Machine-learning estimates for known or invented materials (not simulated directly):

ML-r2SCAN predicts that DyMg4Pt2 (P42/mnm, #136) has a plasma frequency of 4.5 eV.
ML-r2SCAN gives Nb8W3 (C2/m, #12) a plasma frequency of 6.7 eV.